# Estimates from a network trained on simulations for materials that may not exist

the interface between TiN(001) and V-ended SrVO₃(001) was studied in ML-r²SCAN+rVV10 (remark: this method failed a lab check), where its ideal work of separation (W_sep) equals 2.07 J/m².
Within ML-r²SCAN+rVV10, the interface between Cu(111) and RhSi(110) (remark: this method failed a lab check) is found to have an ideal work of separation (W_sep) of 2.98 J/m².
the interface between Ir(001) and Al-ended V₂AlC(0001) was studied in ML-r²SCAN+rVV10 (remark: this method failed a lab check), where its ideal work of separation (W_sep) equals 5.54 J/m².
the interface between Cr(110) and W₂B(101) was studied in ML-r²SCAN+rVV10 (remark: this method failed a lab check), where its ideal work of separation (W_sep) equals 4.82 J/m².
the interface between Pt(001) and VC(001) was studied in ML-r²SCAN+rVV10 (remark: this method failed a lab check), where its ideal work of separation (W_sep) equals 3.25 J/m².
Cr(110) on OsO2(110) (rutile structure) was studied in ML-r²SCAN+rVV10 (remark: this method failed a lab check), where its ideal work of separation (W_sep) equals 3.90 J/m².
Within ML-r²SCAN+rVV10, the interface between Cr(110) and Al-ended Ti₂AlN(0001) (remark: this method failed a lab check) is found to have an ideal work of separation (W_sep) of 3.65 J/m².
Within ML-r²SCAN+rVV10, the interface between Ta(110) and MoO₂(100) (remark: this method failed a lab check) is found to have an ideal work of separation (W_sep) of 3.28 J/m².
Within ML-r²SCAN+rVV10, the interface between V(110) and HfSiO₄(100) (remark: this method failed a lab check) is found to have an ideal work of separation (W_sep) of 1.78 J/m².
Within ML-r²SCAN+rVV10, the interface between CuAu(101) and tetragonal zirconia-type ZrO₂(101) (remark: this method failed a lab check) is found to have an ideal work of separation (W_sep) of 0.83 J/m².
Within ML-r²SCAN+rVV10, the interface between TiN(001) and VN(110) (remark: this method failed a lab check) is found to have an ideal work of separation (W_sep) of 2.51 J/m².
the interface between Li(110) and Pt₂Si(112) was studied in ML-r²SCAN+rVV10 (remark: this method failed a lab check), where its ideal work of separation (W_sep) equals 2.78 J/m².
Within ML-r²SCAN+rVV10, the interface between Pd(001) and NiSi₂(110) (remark: this method failed a lab check) is found to have an ideal work of separation (W_sep) of 4.27 J/m².
Within ML-r²SCAN+rVV10, the interface between Pb(111) and WSi₂(001) (remark: this method failed a lab check) is found to have an ideal work of separation (W_sep) of 1.46 J/m².
Within ML-r²SCAN+rVV10, the interface between Au(111) and TiAl-ended Ti₃AlN(001) (remark: this method failed a lab check) is found to have an ideal work of separation (W_sep) of 3.37 J/m².
Ni(111) on CaF2(111) (fluorite structure) was studied in ML-r²SCAN+rVV10 (remark: this method failed a lab check), where its ideal work of separation (W_sep) equals 0.52 J/m².
the interface between Cu(001) and Re-ended ReB₂(0001) was studied in ML-r²SCAN+rVV10 (remark: this method failed a lab check), where its ideal work of separation (W_sep) equals 4.07 J/m².
the interface between Al(111) and α-cristobalite-type SiO₂(101) was studied in ML-r²SCAN+rVV10 (remark: this method failed a lab check), where its ideal work of separation (W_sep) equals 0.19 J/m².
Within ML-r²SCAN+rVV10, the interface between Pt(001) and MoB(112) (remark: this method failed a lab check) is found to have an ideal work of separation (W_sep) of 4.70 J/m².
Within ML-r²SCAN+rVV10, the interface between Re(0001) and NbN(110) (remark: this method failed a lab check) is found to have an ideal work of separation (W_sep) of 4.31 J/m².
Within ML-r²SCAN+rVV10, the interface between Ti(0001) and layered boron nitride-type BN(0001) (remark: this method failed a lab check) is found to have an ideal work of separation (W_sep) of 1.19 J/m².
Within ML-r²SCAN+rVV10, the interface between Ag(001) and ZrC(001) (remark: this method failed a lab check) is found to have an ideal work of separation (W_sep) of 1.67 J/m².
Within ML-r²SCAN+rVV10, the interface between Rh(111) and KTaO₃(110) (remark: this method failed a lab check) is found to have an ideal work of separation (W_sep) of 1.09 J/m².
Within ML-r²SCAN+rVV10, the interface between Be(0001) and OsO₂(110) (remark: this method failed a lab check) is found to have an ideal work of separation (W_sep) of 3.24 J/m².
Within ML-r²SCAN+rVV10, the interface between Pt(001) and B-ended NbB₂(0001) (remark: this method failed a lab check) is found to have an ideal work of separation (W_sep) of 4.50 J/m².
the interface between Ir(111) and OsB₂(210) was studied in ML-r²SCAN+rVV10 (remark: this method failed a lab check), where its ideal work of separation (W_sep) equals 3.91 J/m².
the interface between Tl(0001) and Al-ended LiAlO₂(101) was studied in ML-r²SCAN+rVV10 (remark: this method failed a lab check), where its ideal work of separation (W_sep) equals 0.66 J/m².
the interface between Rh(111) and HfC(001) was studied in ML-r²SCAN+rVV10 (remark: this method failed a lab check), where its ideal work of separation (W_sep) equals 3.62 J/m².
Within ML-r²SCAN+rVV10, the interface between Ir(111) and TiAl-ended Ti₃AlC(001) (remark: this method failed a lab check) is found to have an ideal work of separation (W_sep) of 4.90 J/m².
the interface between Au(001) and SnO₂(100) was studied in ML-r²SCAN+rVV10 (remark: this method failed a lab check), where its ideal work of separation (W_sep) equals 0.79 J/m².
the interface between Ni(111) and Mo-ended Mo₃Si(110) was studied in ML-r²SCAN+rVV10 (remark: this method failed a lab check), where its ideal work of separation (W_sep) equals 4.60 J/m².
the interface between Na(110) and Zr-ended SrZrO₃(010) was studied in ML-r²SCAN+rVV10 (remark: this method failed a lab check), where its ideal work of separation (W_sep) equals 0.75 J/m².